* HfV10Te16 (P63/m): ML-r2SCAN mean linear thermal expansion at 300 K 14 ppm/K
* AgPbCoO4 (No. 62), W substituting for Co (W_Co): ML-r²SCAN with HSE06 band edges (remark: further charges may be stable) transition level above valence band (+1/0) 1.3 eV
* K3Na3Sr4U2Se12 (No. 2): ML-r²SCAN+rVV10 estimated band gap 1.1 eV
* Cu7FeV8O32 (P-4): ML-HSE06 estimated band gap 1.6 eV
* ordered Cu2Se0.25S0.75(116) slab (No. 139): ML-r2SCAN surface energy 0.3 J/m²
* InSb2 (No. 164): ML-HSE06 estimated band gap 0.0 eV
* Y2Pb2O7 (Fd-3m): ML-r2SCAN (remark: without LO-TO splitting) top optical phonon 650 cm⁻¹
* BaZn7CoSe8S9 (P4/mnc), neutral Zn vacancy, Zn-rich: ML-r²SCAN+rVV10 defect formation energy 2.9 eV
* Ba6Sr6NpIn6N5 (No. 141): ML-r2SCAN estimated band gap 0.0 eV
* BaSn0.5Ti0.5O3/BaSnO3 on BaTiO3(001): an ML model of a dielectric-dependent hybrid+SOC (remark: this method failed a lab check) hole barrier from the first layer into the second 0.4 eV
* C16H24CdN8O8 (No. 2): ML-r²SCAN+rVV10 mean electron mass 11 electron masses
* Na3Sn7N12(001) slab (No. 12): ML-r2SCAN surface energy 0.4 J/m²
* amorphous Si38N43C19 at 2.666 g/cm³: ML-r²SCAN+rVV10 (remark: a learned potential made the glass) formation energy -0.6 eV/atom
* Sr2ErCu2GaO7 (No. 46): ML-r2SCAN hole mass 0.6 m_e
* AgBOS (No. 9): ML-r2SCAN shear modulus 23 GPa
* ZnFeCuPt (No. 139): ML-r2SCAN estimated band gap 0.0 eV